{"formula": "Zn4Cd5Ga2Te6Se6", "sg": "C2", "xc": "ML-DFT (r2SCAN)", "effective mass of electrons [m₀]": 0.116}
{"formula": "Sr2Bi2O5", "sg": "Pnma", "xc": "ML-DFT (r2SCAN)", "effective mass of electrons [m₀]": 0.87}
{"formula": "La2Mo3WO14F2", "sg": "C2/m", "xc": "ML-DFT (r2SCAN)", "effective mass of electrons [m₀]": 4.1}
{"formula": "Mg3Al7GaFe21Sb5O35", "sg": "I-42d", "xc": "ML-r²SCAN+U", "effective mass of electrons [m₀]": 0.97}
{"formula": "Cs6MgSCl6", "sg": "P1", "xc": "ML-r²SCAN+rVV10", "effective mass of electrons [m₀]": 0.47}
{"formula": "Hf3SnO8 (hafnium tin oxide)", "sg": "P1", "xc": "ML-DFT (r2SCAN)", "effective mass of electrons [m₀]": 0.99}
{"formula": "Cs2RbAg3Sb2 (cesium rubidium silver antimonide)", "sg": "R-3m", "xc": "ML-r²SCAN+rVV10", "effective mass of electrons [m₀]": 0.34}
{"formula": "In4SiSe7", "sg": "Pc", "xc": "ML-r²SCAN+rVV10", "effective mass of electrons [m₀]": 0.33}
{"formula": "CaSe2O6", "sg": "R3", "xc": "ML-r²SCAN+rVV10", "effective mass of electrons [m₀]": 1.52}
{"formula": "Mg2GaPb5O4F11", "sg": "P1", "xc": "ML-r²SCAN+rVV10", "effective mass of electrons [m₀]": 0.83}
{"formula": "MgZnMnF6 (magnesium zinc manganese fluoride)", "sg": "P-31c", "xc": "ML-r²SCAN+U", "effective mass of electrons [m₀]": 0.52}
{"formula": "Ca6Hf2ZrTiSn2O18", "sg": "Pmn21", "xc": "ML-DFT (r2SCAN)", "effective mass of electrons [m₀]": 2.9}